Read every value below as a machine-learned estimate of what the stated method would give, not as a calculation or measurement. Some random noise has been added.

The short answer is that the surrogate HSE06 pair stabilization energy (energy saved by combining two neutral defects into a neutral complex) for a single C atom replacing Ge directly beside a single N interstitial in Ge (Fd-3m) is 1.87 eV.
Within surrogate r2SCAN, the relaxed separation energy per unit area for VSi-ended A15-type V3Si(001) covered first with Si at 5.7 atoms per nm² and then with Cu(001) (remark: not checked against measurements) comes to about 2.60 J/m2.
Turning to La occupying one Al site and an extra Hf atom between lattice sites in adjacent positions in the AlAs lattice, the surrogate HSE06 neutral-state binding energy amounts to 0.94 eV.
In this work, the complex binding energy (sum of the two neutral formation energies minus that of the neutral pair) for Pt on the Ge sublattice with the Be-on-Ge substitution as its nearest neighbour in SiGe at the surrogate HSE06 level is 0.0 eV.
What does surrogate r2SCAN give for the segregation energy (energy change on moving the dopant from inside the semiconductor to its most stable interface site) of H at an interstitial site at the junction of NbPtSi (relaxed from COD 1522281) and Si(001) (remark: an idealized interface)? -1.1 eV.
The surrogate r2SCAN+rVV10 prediction for the work of separation after relaxation of Nb(110)/TiAl-ended antiperovskite-type Ti3AlC(111) with F at a dose of 1.3e15 cm^-2 between film and substrate (remark: this method has passed no lab check, and failed one on pairs that react) is 0.9 J/m2.
